Cd on Si's site in ZnGa2SiP4 in I-42m was studied in an ML model of the study of a defect (r2SCAN, against HSE06's band edges) (remark: further charges may be stable), where its defect formation enthalpy at mid-gap E_F under the growth conditions most favourable to the defect equals 1.50 eV.